Output of a DFT surrogate (not simulated directly):

According to ML-r2SCAN+D3, amorphous Si16S84 (remark: a learned potential made the glass) has a formation energy of -0.26 eV/atom.
At the ML-DFT-r2SCAN level, a neutral vacancy on the Cu sublattice in NaCuCl3 (P-1, no. 2) (in the copper-rich limit) shows a formation energy of 2.42 eV.
At the ML-DFT-r2SCAN level, the (101) surface of PtGe (Pnma) shows a work function of 4.99 eV.
At the ML-DFT-r2SCAN level, Nb4C3O2 (R-3m, no. 166) shows a plasma frequency of 3.65 eV.
According to ML-QSGW, TiPdSn (P63mc) has a predicted band gap of 0.40 eV.
According to ML-r2SCAN+rVV10, amorphous Ge6Se52Te42 (remark: a learned potential made the glass) has a formation energy of 0.06 eV/atom.
According to ML-r2SCAN+rVV10, BaP2F12 (I-4, no. 82) (remark: without LO-TO splitting) has a highest zone-center phonon of 910 cm⁻¹.
According to ML-r2SCAN+rVV10, the (110) surface of CaGeAs2 (I-42d) has an ionization energy of 4.42 eV.